Estimated by a model fitted to DFT

Crystal & Symmetry & Case & Method & Remark & Result \\
\hline
α-Al2O3 & - & Hf_Al-N_i complex & ML-estimated HSE06 & shallow levels aren't counted & ε(-1/-2) measured down from the conduction band edge 0.49 eV \\
4H-SiC & - & bismuth substituting for silicon next to substitutional platinum on the silicon sublattice & ML-HSE06 & shallow levels aren't counted & -1/-2 transition level relative to the CBM (downward) 0.48 eV \\
HfZrO4 & Pc & Ca in place of one Hf atom paired with Ca in place of one Zr atom, an ordered alloy & ML-HSE06 & shallow levels aren't counted & transition level below conduction band (+1/0) 5.06 eV \\
bixbyite In2O3 & Ia-3 & As_In-Sn_In pair & surrogate HSE06 & shallow levels aren't counted & CBM-referenced depth of ε(+3/+1) 0.64 eV \\
wurtzite AlN & - & Mo atom occupying an Al site beside Cl replacing a N atom & ML-HSE06 & shallow levels aren't counted & transition level below conduction band (+5/+4) 5.48 eV \\
bulk 2H-MoS2 & - & Ca on Mo's site next to interstitial S & surrogate HSE06 & shallow levels aren't counted & depth of the -1/-2 level below the CBM 0.32 eV \\
rutile SnO2 & - & Ge on Sn's site next to K on Sn's site & estimated HSE06 & shallow levels aren't counted & transition level below conduction band (+1/0) 2.28 eV \\
ZrSiO4 & I41/amd & Li_Zr-Na_Si pair & surrogate HSE06 & shallow levels aren't counted & 0/-1 level below the conduction band minimum 4.96 eV \\
zinc-blende GaAs & - & interstitial Cu next to interstitial K & ML-predicted HSE06 & shallow levels aren't counted & +2/0 level below the conduction band minimum 0.36 eV \\
silicon & - & nearest-neighbor pair of an extra, interstitial copper atom and platinum on the silicon site & ML-HSE06 & shallow levels aren't counted & transition level below conduction band (0/-1) 0.3 eV \\
h-BN & P63/mmc & Al on B's site next to W on B's site & surrogate HSE06 & shallow levels aren't counted & +3/+2 transition level relative to the CBM (downward) 4.76 eV \\
wurtzite ZnO & - & Zr_Zn substitutional defect and substitutional Mo on the Zn site side by side & ML-HSE06 & shallow levels aren't counted & +5/+4 level below the conduction band minimum 2.22 eV \\
rhombohedral perovskite LaAlO3 & - & B_Al-F_i complex & estimated HSE06 & shallow levels aren't counted & 0/-1 level below the conduction band minimum 4.09 eV \\
monoclinic HfO2 & - & complex of substitutional Sr on the Hf site and the Be_Hf substitutional defect at nearest-neighbour separation & estimated HSE06 & shallow levels aren't counted & 0/-1 level below the conduction band minimum 4.37 eV \\
β-Si3N4 & - & Zn_Si substitutional defect adjacent to the Na_Si substitutional defect & estimated HSE06 & shallow levels aren't counted & -4/-5 thermodynamic level below the CBM 2.21 eV \\
wurtzite GaN & P63mc & substitutional Sn on the Ga site paired with F on the N sublattice at nearest-neighbour distance & ML-predicted HSE06 & shallow levels aren't counted & CBM-referenced depth of ε(+3/+1) 1.76 eV \\
zinc-blende SiGe & F-43m & Ag on Si's site next to C on Si's site, an ordered alloy & surrogate HSE06 & shallow levels aren't counted & 0/-1 thermodynamic level below the CBM 0.7 eV \\
anatase TiO2 & - & nearest-neighbor pair of C on the O site and B on the Ti site & ML-estimated HSE06 & shallow levels aren't counted & transition level below conduction band (+1/0) 0.05 eV \\
rutile GeO2 & - & single Si atom replacing O paired with a single Cu interstitial at nearest-neighbour distance & estimated HSE06 & shallow levels aren't counted & transition level below conduction band (+7/+5) 3.19 eV \\
m-ZrO2 & - & substitutional Mo on the Zr sublattice paired with a Li atom at an interstitial site & ML-predicted HSE06 & shallow levels aren't counted & depth of the +2/+1 level below the CBM 2.16 eV \\
germanium & - & complex of In in place of one Ge atom and an extra, interstitial C atom & ML-estimated HSE06 & shallow levels aren't counted & 0/-1 level below the conduction band minimum 0.29 eV \\
β-Ga2O3 & - & nitrogen in place of one oxygen atom next to scandium in place of one gallium atom & surrogate HSE06 & shallow levels aren't counted & energy of the +1/0 transition below the conduction band bottom 2.47 eV \\
B1 magnesium oxide & - & scandium substituting for magnesium paired with interstitial vanadium & ML-HSE06 & shallow levels aren't counted & transition level below conduction band (+4/+3) 4.78 eV \\
α-quartz SiO2 & - & interstitial C beside Y substituting for Si & ML-HSE06 & shallow levels aren't counted & transition level below conduction band (0/-1) 3.16 eV \\